Rough figures, taken from calculations and perturbed at random.

For a system consisting of a F-43m NiMnSb(100) contact on Amm2 barium titanate (100) (remark: this method failed a lab check: a barrier's change between two metals on one substrate), the approximate r2SCAN+rVV10 with HSE06 band edges Schottky barrier Φp is about 3.1 eV.
When a Ca5Au2 contact on zinc oxide (10-10) (remark: this method failed its lab check) is treated with approximate r2SCAN with HSE06 band edges, the Schottky barrier Φp is 2.8 eV.
Evaluating the Schottky barrier Φp for Sm on Cd2SeTe(001) (remark: this method failed a lab check: a barrier's change between two contacts on one III–V crystal; this method failed a lab check: a barrier's change between two nitrides or other such compounds on Si or Ge; 4f levels left out) with approximate r2SCAN with HSE06 band edges gives about 1.32 eV.
Approximate r2SCAN+rVV10 with HSE06 band edges Schottky barrier Φp for a Fm-3m lanthanum monotelluride (100) contact on P63/mmc InGaO3(10-12) (remark: this method failed a lab check: a barrier's change between two metals on one substrate): about 3.75 eV.
Result for a Fm-3m palladium(100) contact on I4/mcm tribarium silicate (001) (remark: this method failed a lab check: a barrier's change between two metals on one substrate), approximate r2SCAN+rVV10 with HSE06 band edges level, Schottky barrier Φp: 1.99 eV.
For a system consisting of monolayer BiOBr on Sb(01-12) (remark: this method failed a lab check: a barrier's change between two contacts, against spectra), the approximate r2SCAN+rVV10 with HSE06 band edges Schottky barrier Φp is about 3.37 eV.
As for the 1L-SnSe/titanium nitride (100) interface (remark: the sheet didn't stay whole; this method failed a lab check: a barrier's change between two contacts, against spectra), the Schottky barrier Φp with approximate r2SCAN+rVV10 with HSE06 band edges comes out at about 1.25 eV.
Q: What is the approximate r2SCAN with HSE06 band edges Schottky barrier Φp for a Ti5Ge3 contact on SiGe(001)? A: about 0.00 eV.
Approximate r2SCAN with hybrid band edges | amorphous Si0.7Zr0.3O2 on GaN (remark: a learned potential made the glass) | ΔEv (barrier for holes from GaN into Si0.7Zr0.3O2) | 1.71 eV
Property: Schottky barrier Φp; system: the 1L-HfS2/bismuth(0001) interface (remark: this method failed a lab check: a barrier's change between two contacts, against spectra); approximate r2SCAN+rVV10 with HSE06 band edges value: 2.1 eV.
